Machine-learning estimates, not calculations

When the Nb_Mo-W_Mo pair in 2H-MoS2 in P63/mmc is calculated with surrogate HSE06, the association energy for Nb_Mo(-1) + W_Mo(0) → Nb_Mo–W_Mo(-1) is -0.13 eV.
We ran ML-predicted HSE06 on Y on the Ga sublattice with C occupying one N site as its nearest neighbour in wurtzite GaN in P63mc (remark: shallow levels aren't counted) and found that its charge transition level (+3/0) below the conduction band minimum is 2.89 eV.
We ran ML-r2SCAN on the Mg_Ti-V_Ti pair in TiC in Fm-3m (rock-salt) and found that its migration barrier is 4.9 eV.
When Sb on Si's site next to interstitial Na in silicon is calculated with estimated HSE06, the fixed-charge binding energy for Sb_Si(+1) + Na_i(+1) → Sb_Si–Na_i(+2) is -0.39 eV.
We ran surrogate HSE06 on a S_O substitution beside fluorine replacing an oxygen atom in rutile SnO2 and found that its binding energy (positive if they attract) (F_O(+1) + S_O(+6) → F_O–S_O(+7)) is -1.29 eV.
We ran estimated HSE06 on interstitial Co beside a Mo atom occupying a Ge site in alpha-quartz GeO2 (remark: shallow levels aren't counted) and found that its E(+1/-1) − E_VBM is 4.9 eV.
We ran surrogate HSE06 on the first-neighbour pair formed by a single O vacancy and an interstitial Cr atom in θ-Al2O3 (remark: shallow levels aren't counted) and found that its thermodynamic +4/+3 level above the valence band is 1.59 eV.
We ran ML-estimated HSE06 on Ga on Hf's site next to Zn on Zr's site in HfZrO4 in Pc (an ordered alloy) (remark: shallow levels aren't counted) and found that its ε(-3/-5) measured down from the conduction band edge is 0.05 eV.
We ran ML-predicted HSE06 on Ga on C's site next to Mg on C's site in diamond (remark: shallow levels aren't counted) and found that its location of ε(+1/0) above the valence band edge is 1.11 eV.
When a single Co interstitial paired with the V_P defect at nearest-neighbour distance in zinc-blende GaP in F-43m is calculated with ML-estimated HSE06, the binding energy associated with v_P(-1) + Co_i(+1) → v_P–Co_i(0) is 1.58 eV.
When W_int [+2] in InGaZnO4 in P2/m (ordered crystalline) is calculated with surrogate HSE06, the migration enthalpy is 1.32 eV.
We ran ML-HSE06 on a nearest-neighbor pair of an extra, interstitial O atom and a Cl atom occupying an O site in orthorhombic Si2N2O (remark: shallow levels aren't counted) and found that its -1/-3 level, VBM-referenced is 6.06 eV.